{"formula": "AlGaP2", "sg": "R3m", "case": "substitutional silicon on the aluminum site (Si_Al), at the chemical potential limit most favorable to the defect", "xc": "ML-r²SCAN with HSE06 band edges", "remark": "further charges may be stable", "formation energy at the VBM for charge state +1 [eV]": -1.09}
{"formula": "La2O3", "sg": "Pnma", "case": "substitutional sulfur on the oxygen site (S_O), at the chemical potential limit most favorable to the defect", "xc": "ML-r²SCAN with HSE06 band edges", "remark": "further charges may be stable", "formation energy at the VBM for charge state +1 [eV]": 0.33}
{"formula": "AgCdCuSiTe4", "sg": "I-4", "case": "hydrogen in an interstitial position (H_i), at the chemical potential limit most favorable to the defect", "xc": "ML-r²SCAN+rVV10 with HSE06 band edges", "remark": "further charges may be stable", "formation energy at the VBM for charge state +1 [eV]": 1.33}
{"formula": "AsIn2P", "sg": "P-4m2", "case": "arsenic interstitial (As_i), at the chemical potential limit most favorable to the defect", "xc": "ML-r²SCAN with HSE06 band edges", "remark": "further charges may be stable", "formation energy at the VBM for charge state +1 [eV]": 2.05}
{"formula": "OZn", "sg": "P6_3mc", "case": "hydrogen in an interstitial position (H_i), at the chemical potential limit most favorable to the defect", "xc": "ML-r²SCAN with HSE06 band edges", "remark": "further charges may be stable", "formation energy at the VBM for charge state +1 [eV]": -0.67}
{"formula": "Li4GeO4", "sg": "Cmcm", "case": "F on O's site, in the growth that favours it most", "xc": "ML-r²SCAN with HSE06 band edges", "remark": "further charges may be stable", "formation energy at the VBM for charge state +1 [eV]": -2.04}
{"formula": "AlAsO4", "sg": "Cmcm", "case": "substitutional chlorine on the oxygen site (Cl_O), at the chemical potential limit most favorable to the defect", "xc": "ML-r²SCAN with HSE06 band edges", "remark": "further charges may be stable", "formation energy at the VBM for charge state +1 [eV]": -0.16}
{"formula": "Hf7ZrO16", "sg": "P1", "case": "Al on Zr's site, in the growth that favours it most", "xc": "ML-r²SCAN with HSE06 band edges", "remark": "further charges may be stable", "formation energy at the VBM for charge state +1 [eV]": 1.85}